Surrogate-model predictions

| Crystal | Functional | Remark | Ideal work of separation (W_sep) [J/m^2] |
|---|---|---|---|
| Cs₂TeCl₆(110) grown on cubic GeTe(110) | surrogate r2SCAN+rVV10 | - | 0.24 |
| CoSi₂(110) grown on MgSe(100) | surrogate r2SCAN+rVV10 | this method failed a lab check: work of separation | 0.64 |